compound  space group  system  method  remark  result
CsLiHfSe₂S  #11  -  ML-G0W0 with spin-orbit coupling  -  estimated bandgap 2.31 eV
ordered CsHg₀.₅Cd₀.₅Br₃  #225  (2 1 0) surface  ML-DFT-r2SCAN  -  ionization potential (IP) 6.44 eV
C₁₂H₁₀BiI₃As₂  #2  -  ML-r²SCAN+rVV10  -  G 6.0 GPa
β-Ga₂O₃/β-AlInₓGa₁₋ₓO₃ (x = 0.25) heterostructure on a (001) β-Al₀.₇₅Ga₁.₂₅O₃ substrate  -  -  an ML model of a dielectric-dependent hybrid + spin-orbit coupling  this method failed a lab check  VBM of β-Ga₂O₃ relative to β-AlIn₀.₂₅Ga₀.₇₅O₃ 0.10 eV
a-Ti₀.₈Y₀.₂O₁.₃₈N₀.₃₅/GaN insulator-semiconductor interface  -  -  ML-r²SCAN with hybrid band edges  a learned potential made the glass; this method failed a lab check  conduction-band offset ΔEc (barrier for electrons) 0.36 eV
hexagonal MoTe₂ (0001)/tetragonal TiS₂ (112) stack  -  -  ML-r²SCAN+rVV10  this method failed a lab check  work of separation per unit area 0.31 J/m^2
α-Al (100) on an orthorhombic SiSe₂ (100) substrate  -  -  ML-r²SCAN+rVV10 with HSE06 band edges  this method failed a lab check  barrier height ΦBn 0.49 eV
Ra(PF₆)₂  #1  -  ML-r²SCAN+rVV10  -  bulk elastic modulus 19.3 GPa
1L WSi₂N₄ supported on W (100)  -  -  ML-r²SCAN+rVV10 with HSE06 band edges  this method failed a lab check  barrier height ΦBn 0.30 eV
VO(AsO₄)  #62  neutral oxygen vacancy, O-rich limit  ML-DFT-r2SCAN  -  E_f 1.87 eV
Sr₃FeRhO₆  #164  -  ML-DFT-HSE06  -  high-frequency dielectric constant ε∞ 4.54
β-PbF₂ (111)/hexagonal MgTe (101̄0) stack  -  -  ML-r²SCAN+rVV10 with HSE06 band edges  -  VBM of PbF₂ relative to MgTe -2.49 eV
Na₂ZrO₃  #63  niobium substitutional on zirconium  ML-DFT-HSE06  further charges may be stable  (+/0) donor level above the valence band 4.05 eV
Zn₄In₂P₃I₅  #25  (0 1 0) surface  ML-DFT-r2SCAN  -  surface energy γ 0.23 J/m^2
Tl14CSe12S  Pna21  -  ML-DFT-r2SCAN  -  effective mass of electrons 0.35 mₑ
Sb (0001)/Ta-terminated Ta₂B (001) interface  -  -  ML-r²SCAN+rVV10  this method failed a lab check  interface separation energy 2.21 J/m^2